ML-HSE06 gives the (011) surface of KLaNb4O12 in Pmc21 (from the bulk band edges) an E_vac − E_VBM of 7.6 eV.
ML-r2SCAN gives the (010) surface plane of HfSc2Al2GeO10 in No. 55 (from the bulk band edges) an E_vac − E_VBM of 7.9 eV.
ML-r2SCAN predicts that the (011) surface plane of Rb2AgAsS4 in No. 70 (from the bulk band edges) has an E_vac − E_VBM of 4.5 eV.
ML-r2SCAN gives the (010) surface plane of BaAg2SiSe4 in No. 23 (from the bulk band edges) an E_vac − E_VBM of 4.6 eV.
ML-r2SCAN+rVV10 predicts that the (100) surface plane of ordered Hg0.5Cd0.5S in No. 31 (from the bulk band edges) has an E_vac − E_VBM of 5.9 eV.
ML-HSE06 predicts that the (121) surface plane of Sm2GeAl2O8 in No. 60 (from the bulk band edges) (remark: 4f levels left out) has an E_vac − E_VBM of 8.2 eV.
ML-HSE06 predicts that the (001) surface plane of KHgSbS3 in No. 15 (from the bulk band edges) has an E_vac − E_VBM of 5.2 eV.
ML-HSE06 predicts that the (10-11) surface plane of scandium molybdenum oxide Sc6MoO12 in No. 148 (from the bulk band edges) has an E_vac − E_VBM of 8.0 eV.
ML-HSE06 predicts that the (01-13) surface plane of lithium lanthanum arsenide Li3LaAs2 in No. 164 (from the bulk band edges) has an E_vac − E_VBM of 3.8 eV.
ML-r2SCAN+rVV10 gives the (110) surface plane of cesium potassium platinum chloride Cs3K2PtCl21 in No. 102 (from the bulk band edges) an E_vac − E_VBM of 6.9 eV.
ML-HSE06 gives the (001) surface plane of potassium thorium titanium oxide K2ThTi2O7 in No. 6 (from the bulk band edges) an E_vac − E_VBM of 4.7 eV.
ML-HSE06 predicts that the (11-2) surface plane of barium aluminum niobium oxide Ba4AlNbO8 in No. 14 (from the bulk band edges) has an E_vac − E_VBM of 5.0 eV.